Estimates for ideal, clean interfaces

estimated r2SCAN+rVV10 gives cubic SrTl(111)/orthorhombic GeS(100) (remark: this method failed a lab check: work of separation) a work of separation of 0.9 J/m². estimated r2SCAN+rVV10 predicts that P6222 TaGe2(10-11) on P-3m1 Ta2C(10-10) has a work of separation of 4.5 J/m².